Surrogate-model predictions

At the ML-estimated r2SCAN+rVV10 level, Pm-3m ScPd3(111) on Fm-3m Cu(100) shows a work of separation of 3.32 J/m².
At the ML-estimated r2SCAN+rVV10 level, Cmcm CrB(010) on a Pnnm PtGe₂(101) substrate shows a work of separation of 3.62 J/m².
At the ML-estimated r2SCAN+rVV10 level, Fm3̄m HfB₁₂(110) on a Fm3̄m AcH₂(110) substrate shows a work of separation of 2.2 J/m².
According to ML-estimated r2SCAN+rVV10, P63/mmc Nb2GaC(10-10) on F-43m CdSe(110) (remark: this method failed a lab check: work of separation) has a work of separation of 0.96 J/m².
According to ML-estimated r2SCAN+rVV10, P6/mmm ZrB₂(112̄0) on a Pnma BaI₂(001) substrate (remark: this method failed a lab check: work of separation) has a work of separation of 0.77 J/m².
According to ML-estimated r2SCAN+rVV10, P63/mmc MgMoN2(0001) on R-3m CuRhO2(11-20) has a work of separation of 2.69 J/m².
At the ML-estimated r2SCAN+rVV10 level, P6₃/mmc Os(101̄0) on a Pnma CoB(001) substrate shows a work of separation of 5.14 J/m².
At the ML-estimated r2SCAN+rVV10 level, Fddd TiSi₂(111) on a Pbam Bi₂Al₄O₉(010) substrate (remark: this method failed a lab check: work of separation) shows a work of separation of 0.71 J/m².